Estimates, from a fitted model

Columns: ML-estimated band gap energy [eV]; ML-estimated room-temperature thermal conductivity [W/(m K)]; ML-estimated Debye temperature [K]; ML-estimated formation enthalpy [eV/atom]; ML-estimated volume per atom [Å³]
europium thioaluminate (EuAl2S4) 3.0, 1.95, 303, -1.76, 23
K3NaSn3S8 2.7, 0.97, 198, -0.96, 27
BaCoSeO 1.3, 1.95, 239, -1.75, 21
Al2Te2.94S0.06 2.0, 1.51, 196, -0.70, 32
BaY1.9Eu0.1NiO5 2.3, 2.47, 388, -3.09, 13.6
CoFeSbO4 (Pnma, No. 62) 2.1, 2.69, 397, -1.53, 12.0
BaMn0.96Si0.04PF 1.3, 4.20, 296, -2.14, 21
Ga0.05TePb0.95 0.36, 1.68, 167, -0.36, 33
Cs2HgS2(H2O)2 3.0, 0.64, 147, -0.94, 19.9
Ag0.19Pb0.81Se 0.41, 0.56, 159, -0.41, 27
Mn2.98Rh0.02Sr2Ge2N6 1.8, 4.16, 433, -0.65, 14.2
CsSrIO3F 4.3, 0.76, 208, -2.11, 21
Tl2WO4 3.4, 1.07, 146, -1.65, 19.3
Ag2CuGeTe4 0.27, 0.80, 168, -0.10, 28
H0.025Li0.475GePb1.75S4 2.0, 0.65, 198, -0.58, 24
Ga0.07Ge0.93 0.64, 9.7, 333, 0.01, 22
C10Li6N2O4S 3.4, 3.24, 402, -0.72, 11.9
LaSc0.04Y0.96Te3 0.68, 0.89, 201, -1.69, 32
DyMgCuSe3 2.0, 1.10, 242, -1.43, 22
CdEuO4Sn 2.7, 3.19, 356, -2.27, 14.0
Ag0.2Zn0.75In0.42Ga1.68Te4 1.2, 1.32, 200, -0.47, 31
SmCoB5S10 2.1, 2.04, 340, -0.81, 18.1
YbSi0.1Sb1.9S4 1.2, 0.88, 217, -0.91, 24
CuGa0.2Cr0.8O2 3.0, 3.71, 455, -1.70, 10.9
KY0.95Pr0.05SeO 3.6, 2.76, 293, -2.60, 22
MgSi0.08Bi0.92 0.23, 1.60, 167, -0.25, 30
Li0.19Na0.81NH2 3.7, 2.21, 422, -0.37, 10.2
HfIr0.8Pt1.2O6 1.6, 11.4, 392, -1.71, 11.2
Cd0.15Sr2.85Pr2P4S16 3.1, 0.90, 264, -1.33, 24
HoS6Y3 2.3, 1.78, 305, -2.37, 23
Li2EuAlS4 2.4, 2.48, 319, -1.74, 20
Cs2LiNbSe4 2.4, 0.73, 133, -1.27, 35